| Crystal | Space group | System | Functional | Remark | Result |
|---|---|---|---|---|---|
| CdSe0.1875Te0.8125/MgSe0.125Te0.875 heterostructure on a (001) Zn0.125Cd0.875Te substrate | - | - | ML-HSE06+SOC | this method failed a lab check | electron barrier from the first layer into the second 1.09 eV |
| Mg3BaSb2O | I4mm | - | ML-r²SCAN+rVV10 | - | bulk modulus 52 GPa |
| amorphous Be0.7Y0.3O1.15 on monolayer WS2 | - | - | ML-r²SCAN with hybrid band edges | a learned potential made the glass; this method failed a lab check | electron barrier 3.30 eV |
| β-Al0.25In0.5Ga1.25O3/β-Al0.25Ga1.75O3 heterostructure on a (−201) β-Al1.25In0.5Ga0.25O3 substrate | - | - | an ML model of a dielectric-dependent hybrid+SOC | this method failed a lab check | hole barrier from the first layer into the second 0.33 eV |
| KMg8Tl8In7I48 | P4/nbm | - | ML-r²SCAN+U | - | formation energy -0.88 eV/atom |
| TaMoN/GaN (10-10) Schottky junction | - | - | ML-r²SCAN | - | interface energy 0.21 J/m² |
| TiC (100)/1L-α-In2Se3 (octahedral In down) junction | - | - | ML-r²SCAN+rVV10 with HSE06 band edges | this method failed a lab check | electron barrier -0.37 eV |
| Hf3O4 | P21/c | neutral O vacancy, μ_O at the O-rich limit | ML-r²SCAN+rVV10 | - | formation energy 6.13 eV |
| BiOI in bilayer form | - | - | ML-r²SCAN+rVV10 | this method failed a lab check | work of separation 0.270 J/m² |
| amorphous Al59Ga41 oxide | - | - | ML-r²SCAN | a learned potential made the glass | static dielectric constant 9.7 |
| ZnCuCa | P-6m2 | - | ML-r²SCAN | - | phonon-limited resistivity at 300 K 9.9 μΩ cm |
| (11-2) BaSb2O4 surface | C2/m | - | ML-r²SCAN+rVV10 | - | ionization energy 5.26 eV |